Estimates for ideal, clean interfaces

{"compound": "Fm-3m Rb2PbCl6(111) on Fm-3m SrF2(111)", "method": "surrogate r2SCAN+rVV10", "work of separation [J/m²]": 0.35}